Estimated by a model fitted to DFT

At the ML-estimated HSE06 level, a complex of C in place of one Hf atom and an extra, interstitial Li atom in monoclinic HfO2 shows a binding energy (positive if they attract) (C_Hf(+1) + Li_i(+1) → C_Hf–Li_i(+2)) of 1.05 eV.